Neural-network predictions

According to ML-r2SCAN+rVV10, monoclinic B<sub>14</sub>Li<sub>18</sub>N<sub>4</sub>O<sub>2</sub>S<sub>2</sub>Si (C2) has a ΔH<sub>f</sub> of -0.89 eV atom⁻¹.

At the ML-r2SCAN level, UTi3C4 (P2/c) shows a ΔH<sub>f</sub> of -0.76 eV atom⁻¹.

According to ML-r2SCAN+rVV10, Nb2MoO7 (C2) has a ΔH<sub>f</sub> of -2.66 eV atom⁻¹.

According to ML-HSE06, monoclinic CaIn<sub>2</sub>As<sub>2</sub> (P2/m) has a ΔH<sub>f</sub> of -0.71 eV atom⁻¹.

At the ML-r2SCAN level, cubic Ce<sub>3</sub>ZrO<sub>8</sub> (Pm-3m) shows a ΔH<sub>f</sub> of -3.70 eV atom⁻¹.

At the ML-r2SCAN level, IrSi64 (P-43m) shows a ΔH<sub>f</sub> of 0.04 eV atom⁻¹.

According to ML-r2SCAN, cubic Rb<sub>4</sub>Zn<sub>3</sub>(AsO<sub>4</sub>)<sub>3</sub>Cl (P-43n) has a ΔH<sub>f</sub> of -1.77 eV atom⁻¹.

According to ML-r2SCAN, AgBeGaO3 (P2/c) has a ΔH<sub>f</sub> of -1.86 eV atom⁻¹.